Estimates, from a fitted model

The ML-estimated highest Raman-active frequency characteristic of SrCa2MoN4 is 112 meV.
It is known that NaPbOF has an ML-estimated highest optical phonon frequency of 480 cm⁻¹.
ML-estimated highest optical phonon frequency of trigonal terbium trihydride (TbH3) [P-3c1] is 1590 cm⁻¹ at RT.
Assume the ML-estimated highest phonon frequency of Cs3Ga7O12 is 820 cm⁻¹.
Update: Na3IO5 ML-estimated highest Raman-active frequency is 741 cm⁻¹.